Rough figures, taken from calculations and perturbed at random

{"formula": "HfO2", "sg": "Pca21", "case": "La_Hf substitution next to the oxygen vacancy", "xc": "approximate HSE06", "fixed-charge binding energy (q = +1) [eV]": 1.17}